# A fitted model's guesses

amorphous Ni57B43 oxide; ML-r2SCAN meta-GGA (remark: a learned potential made the glass); ε(0) 8.1
GaCuRhMn (I-4m2, #119); ML-r2SCAN meta-GGA; predicted band gap 0.00 eV
La2Ir3RuSrRbAs2 (Pmm2, #25); ML-r2SCAN meta-GGA; modulus of rigidity 27.5 GPa
TiBaP2O8 (P-3m1, #164), (10-12) surface; ML-r2SCAN meta-GGA; surface energy 0.74 J/m2
YRbS2 (R-3m, #166); ML-r2SCAN+rVV10 (remark: without LO-TO splitting); highest phonon wavenumber at q = 0 (without LO–TO splitting) 286 cm-1
Be2NaAsH2 (P2_1/m, #11); ML-r2SCAN meta-GGA; effective mass of holes 1.01 m_0
MgGdCsSe3 (Cmcm, #63); ML-r2SCAN+rVV10; me* 4.6 m_0
Pa2ThKO3N3 (C2/m, #12); ML-r2SCAN meta-GGA; static k value 22.6
Ni2AsTe (P-6m2); ML-r2SCAN meta-GGA; Drude plasma frequency 5.65 eV
RuOsLa2C4 (Amm2, #38), point defect V(C)[0], C-rich conditions; ML-r2SCAN meta-GGA; formation energy 0.93 eV
Ag2ZrO5 (C2/c); ML-r2SCAN+U; predicted band gap 0.43 eV
a-Mg-B-Al-O-N (cation ratio Mg:B:Al = 68:19:13, N/(N+O) = 0.35); ML-r2SCAN meta-GGA (remark: a learned potential made the glass); ε(0) 9.5